Machine-learning estimates for possibly hypothetical materials.

At the ML-r2SCAN meta-GGA level, the AuZr/a-HfO2 interface (remark: a learned potential made the glass) shows an unrelaxed interfacial separation energy per unit area of 3.03 J/m^2.